# Estimates from a network trained on simulations for possibly hypothetical materials

compound & functional & remark & E-modulus [GPa] \\
\hline
amorphous Cu60Si18Ta15W7 & ML-r2SCAN & a learned potential made the glass; the modulus is about 15% above a fully relaxed glass's & 130 \\
B0.54Si0.46O0.9N0.55 glass & ML-r2SCAN+rVV10 & a learned potential made the glass & 82 \\
La0.61Al0.39O0.83N0.45 glass & ML-r2SCAN+rVV10 & a learned potential made the glass & 91 \\
Bi2O3-ZrO2-Nb2O5 glass (molar ratio 48.5:46.2:5.4) & ML-r2SCAN+rVV10 & a learned potential made the glass & 63 \\
TiO2-Al2O3 glass (molar ratio 91.3:8.7) & ML-r2SCAN+rVV10 & a learned potential made the glass & 130 \\
Se55Si28Ge17 glass & ML-r2SCAN+rVV10 & a learned potential made the glass & 22.5 \\
non-crystalline Fe69B16P15 & ML-r2SCAN & a learned potential made the glass; the modulus is about 15% above a fully relaxed glass's & 167 \\
Ga2O3-Al2O3-TeO2-SiO2 glass (molar ratio 17.6:17.6:35.1:29.7) & ML-r2SCAN+rVV10 & a learned potential made the glass & 70 \\
non-crystalline Fe62P19Ta11Zr8 & ML-r2SCAN & a learned potential made the glass; the modulus is about 15% above a fully relaxed glass's & 146 \\
C9Si91 glass (ρ = 2.336 g/cm³) & ML-r2SCAN+rVV10 & a learned potential made the glass & 125 \\
In2O3-Ga2O3 glass (30 mol% Ga2O3, balance In2O3) & ML-r2SCAN+rVV10 & a learned potential made the glass & 110 \\
amorphous Zr87Sc13 oxide & ML-r2SCAN+rVV10 & a learned potential made the glass & 141 \\
Ga2O3-ZnO glass (molar ratio 92.3:7.7) & ML-r2SCAN+rVV10 & a learned potential made the glass & 116 \\
amorphous La67Ni26N7 oxide & ML-r2SCAN+rVV10 & a learned potential made the glass & 79 \\
Se63Si24Sb13 glass & ML-r2SCAN+rVV10 & a learned potential made the glass & 14.4 \\
ZnO-SiO2 glass (molar ratio 61:39) & ML-r2SCAN+rVV10 & a learned potential made the glass & 78 \\
Se33Ge31Te23S13 glass & ML-r2SCAN+rVV10 & a learned potential made the glass & 18.1 \\
Al2O3-SiO2-Y2O3 glass (molar ratio 46.1:43.8:10.2) & ML-r2SCAN+rVV10 & a learned potential made the glass & 114 \\
amorphous Lu38N32Hf30 oxide & ML-r2SCAN+rVV10 & a learned potential made the glass & 108 \\
Nb2O5-P2O5-ZrO2-SiO2 glass (molar ratio 30.5:25.8:32.8:10.9) & ML-r2SCAN+rVV10 & a learned potential made the glass & 66 \\
amorphous C51H32Si17 at 1.929 g/cm³ & ML-r2SCAN+rVV10 & a learned potential made the glass & 108 \\
HfO2-TeO2-Sc2O3-Ta2O5 glass (molar ratio 49.4:38.2:9:3.4) & ML-r2SCAN+rVV10 & a learned potential made the glass & 89 \\
amorphous Cr91La5N4 at 3.268 g/cm³ & ML-r2SCAN+rVV10 & a learned potential made the glass & 261 \\
Zr56Si34B10 glass & ML-r2SCAN & a learned potential made the glass; the modulus is about 15% above a fully relaxed glass's & 136 \\
As60In34Se6 glass & ML-r2SCAN+rVV10 & a learned potential made the glass & 42.9 \\
Ta2O5-GeO2-CaO glass (molar ratio 39.9:44.8:15.4) & ML-r2SCAN+rVV10 & a learned potential made the glass & 79 \\
amorphous Mg51Zr49 oxide & ML-r2SCAN+rVV10 & a learned potential made the glass & 135 \\
B2O3-Bi2O3 glass (molar ratio 71:29) & ML-r2SCAN+rVV10 & a learned potential made the glass & 46.1 \\
non-crystalline Ni52P25Co13Mg10 & ML-r2SCAN & a learned potential made the glass; the modulus is about 15% above a fully relaxed glass's & 122 \\
amorphous Sb22Ge12Te60S6 & ML-r2SCAN+rVV10 & a learned potential made the glass & 20.9 \\
B0.61P0.39O0.39N glass & ML-r2SCAN+rVV10 & a learned potential made the glass & 127 \\
non-crystalline Co76Y16B8 & ML-r2SCAN & a learned potential made the glass; the modulus is about 15% above a fully relaxed glass's & 107 \\